Surrogate-model predictions

Nb₅Si₃(101)/V₂AlC(0001) junction | ML-estimated r2SCAN+rVV10 | W_sep: 4.9 J m⁻²
ThTe(110)/HfW₂(110) junction | ML-estimated r2SCAN+rVV10 | W_sep: 3.2 J m⁻²
LaPt₂(100)/LaMg(100) junction | ML-estimated r2SCAN+rVV10 | W_sep: 2.69 J m⁻²
P63/mcm Zr5Si3(10-10) on Fd-3m MgAl2O4(110) | ML-estimated r2SCAN+rVV10 (remark: this method failed a lab check: work of separation) | W_sep: 2.08 J m⁻²
Mo(100)/Y₂BiO₂(001) junction | ML-estimated r2SCAN+rVV10 | W_sep: 2.72 J m⁻²
SrMg(110)/YZn(100) junction | ML-estimated r2SCAN+rVV10 | W_sep: 1.88 J m⁻²
Im-3m Li(110) on Ia-3 Mg3P2(110) | ML-estimated r2SCAN+rVV10 (remark: this method failed a lab check: work of separation) | W_sep: 1.23 J m⁻²
cubic GaN(110)/ZnSiO₃(110) junction | ML-estimated r2SCAN+rVV10 | W_sep: 1.23 J m⁻²